Properties predicted by machine learning for possibly hypothetical materials (not calculations).

We ran ML-r2SCAN+rVV10 with HSE06 band edges on 1L BiOBr in contact with Cr (110) (remark: this method failed a lab check) and found that its electron barrier is -0.6 eV.